# Estimates from a network trained on simulations for real and hypothetical materials

Calculations on tetragonal Hf6MoV in P4/mmm with ML-r²SCAN yield a spectral width of the hyperbolic regime of 0.00 eV.

Calculations on tetragonal Mn2Co4Ga2C in I4/mmm with ML-r²SCAN yield a CIELAB lightness L* of 76.

With ML-r²SCAN+U, we obtain for a neutral oxygen vacancy in monoclinic MgTiO4 in C2/m (O-rich) an energy of formation with atoms fixed at their unrelaxed positions of 1.5 eV.

With ML-r²SCAN+rVV10, we obtain for the (100) surface of BaPb2Sb2 in Pnma an estimated surface band gap of 0.3 eV.

Calculations on rhombohedral Mg2Cu3Ga2 in R-3m with ML-r²SCAN yield an optical absorption per unit volume of a small spherical particle in water between 700 and 1350 nm of 4.8 μm²/μm³.

With ML-r²SCAN shifted to the HSE06 gap, we obtain for trigonal YSiBO5 in P31 a refractive index n_c at 589 nm of 1.8.

Calculations on orthorhombic ZrFeAl in Amm2 with ML-r²SCAN yield an electrical resistivity times electron mean free path (ρ·λ) for transport along the best axis of 21 ×10⁻¹⁶ Ω m².

Calculations on orthorhombic Cs2Te2 in Pbam with ML-r²SCAN+rVV10 shifted to the HSE06 gap yield an absorption threshold for vertical transitions at α = 1 μm⁻¹ of 2.2 eV.

Calculations on tetragonal Sr2K2TeSeF2 in P4mm with ML-r²SCAN yield a maximum phonon wavenumber of 339 cm^-1.

With ML-r²SCAN+rVV10, we obtain for monoclinic Bi5P3S2O13 in C2/m a density ρ of 6.9 g/cc.

Calculations on hexagonal Y2IrAgN in P-6 with ML-r²SCAN yield an absorptive part of the interband relative permittivity at 5 eV of 6.2.

Calculations on monoclinic Ba3Y2Ti3Re3O18 in P21 with ML-r²SCAN with spin–orbit coupling yield an energy separation of the spin-split conduction bands of 0 meV.

With ML-r²SCAN+rVV10 shifted to the HSE06 gap, we obtain for trigonal Cs2NpBr6 in P-31m a refractive index for 589 nm light polarised normal to the c axis of 1.8.

With ML-r²SCAN, we obtain for trigonal Al4P12S9O27 in P-3m1 an estimated dE_g/d ln V of 0.5 eV.

Calculations on Y4Zn3Pd in P4/mmm with ML-r²SCAN yield an elastic constant C13 of 53 GPa.

With ML-r²SCAN with HSE06 band edges, we obtain for Sc on O's site in Ni2(Se2O5)(SeO3) in P-1 (in the growth that favours it most) (remark: further charges may be stable) a charge-state +1 formation energy (E_F at the VB maximum) of 2.8 eV.